# Machine-learning estimates for possibly hypothetical materials

We ran ML-r²SCAN+rVV10 with HSE06 band edges on a MgPd(110)/SrMg$_2$Sb$_2$(0001) Schottky contact (remark: this method failed a lab check) and found that its electron barrier height is 0.57 eV.
We ran ML-r²SCAN+rVV10 with HSE06 band edges on a RuB$_2$(110)/MoSe$_2$(0001) Schottky contact (remark: this method failed a lab check) and found that its electron barrier height is 0.60 eV.
When a Mg(0001)/YF$_3$(010) Schottky contact is calculated with ML-r²SCAN+rVV10 with HSE06 band edges (remark: this method failed a lab check), the electron barrier height is 2.70 eV.
When a MnPt(101)/NaI(100) Schottky contact is calculated with ML-r²SCAN+rVV10 with HSE06 band edges (remark: this method failed a lab check), the electron barrier height is 1.88 eV.
We ran ML-r²SCAN+rVV10 with HSE06 band edges on rubidium hexachloroplatinate (100) [Fm-3m] covered by hafnium ditelluride (0001) [P-3m1], lattice match 3 (remark: this method failed a lab check) and found that its electron barrier height is 1.42 eV.
When a ZrRu(100)/La$_2$O$_2$Te(103) Schottky contact is calculated with ML-r²SCAN+rVV10 with HSE06 band edges (remark: this method failed a lab check), the electron barrier height is 1.06 eV.
We ran ML-r²SCAN+rVV10 with HSE06 band edges on an Al(100)/Ba$_3$GeO(010) Schottky contact (remark: this method failed a lab check) and found that its electron barrier height is 0.62 eV.
When I41/amd Sn(110) on F-43m SiGe(110) is calculated with ML-r²SCAN+rVV10 with HSE06 band edges (remark: this method failed a lab check), the electron barrier height is 0.84 eV.
When a V$_2$AlC(0001)/KLaO$_2$(0001) Schottky contact is calculated with ML-r²SCAN+rVV10 with HSE06 band edges (remark: this method failed a lab check), the electron barrier height is 4.38 eV.
We ran ML-r²SCAN+rVV10 with HSE06 band edges on an YPd$_3$(110)/MgSe(100) Schottky contact (remark: this method failed a lab check) and found that its electron barrier height is 0.83 eV.
We ran ML-r²SCAN+rVV10 with HSE06 band edges on P63/mmc Zr(0001) on R-3m CuFeO2(01-12) (remark: this method failed a lab check) and found that its electron barrier height is 0.77 eV.
We ran ML-r²SCAN+rVV10 with HSE06 band edges on a TbHg(100)/MgSe$_2$(100) Schottky contact (remark: this method failed a lab check; 4f levels left out) and found that its electron barrier height is 0.94 eV.
We ran ML-r²SCAN+rVV10 with HSE06 band edges on Fm-3m Co2FeAl(111) on Fddd RuGa2(010) (remark: this method failed a lab check) and found that its electron barrier height is 0.70 eV.
When a Co$_2$Si(100)/InNbO$_4$(110) Schottky contact is calculated with ML-r²SCAN+rVV10 with HSE06 band edges (remark: this method failed a lab check), the electron barrier height is 1.32 eV.
We ran ML-r²SCAN+rVV10 with HSE06 band edges on a TiW(111) [bcc (111)]/CaUO$_4$(01$\bar{1}$2) Schottky contact (remark: this method failed a lab check) and found that its electron barrier height is 0.53 eV.
When a LaGa$_2$(0001)/Ca$_2$Nb$_2$O$_7$(110) Schottky contact is calculated with ML-r²SCAN+rVV10 with HSE06 band edges (remark: this method failed a lab check), the electron barrier height is 0.19 eV.
We ran ML-r²SCAN+rVV10 with HSE06 band edges on a LiPb(10$\bar{1}$1)/SiO$_2$(001) [P4$_1$2$_1$2] Schottky contact (remark: this method failed a lab check) and found that its electron barrier height is 2.19 eV.
When a TiSi$_2$(001) [Fddd]/TiO$_2$(101) [P4$_2$/mnm] Schottky contact is calculated with ML-r²SCAN+rVV10 with HSE06 band edges (remark: this method failed a lab check), the electron barrier height is 0.55 eV.
When an ErMg(100)/Rb$_2$S$_5$(001) Schottky contact is calculated with ML-r²SCAN+rVV10 with HSE06 band edges (remark: this method failed a lab check; 4f levels left out), the electron barrier height is 1.12 eV.
When a SmRh(100)/SrTiO$_3$(100) Schottky contact is calculated with ML-r²SCAN+rVV10 with HSE06 band edges (remark: this method failed a lab check; 4f levels left out), the electron barrier height is 0.23 eV.
We ran ML-r²SCAN+rVV10 with HSE06 band edges on a Ta(100)/Bi$_2$Te$_2$S(0001) Schottky contact (remark: this method failed a lab check) and found that its electron barrier height is -0.55 eV.
When a NiAs(10$\bar{1}$0)/Ba$_2$ZrS$_4$(001) Schottky contact is calculated with ML-r²SCAN+rVV10 with HSE06 band edges (remark: this method failed a lab check), the electron barrier height is -0.23 eV.
When a Pt$_2$Si$_3$(10$\bar{1}$0)/SrIn$_2$P$_2$(0001) Schottky contact is calculated with ML-r²SCAN+rVV10 with HSE06 band edges (remark: this method failed a lab check), the electron barrier height is 0.94 eV.
When a Ni$_3$Se$_2$(01$\bar{1}$2)/AgGaS$_2$(110) Schottky contact is calculated with ML-r²SCAN+rVV10 with HSE06 band edges (remark: this method failed a lab check), the electron barrier height is 0.99 eV.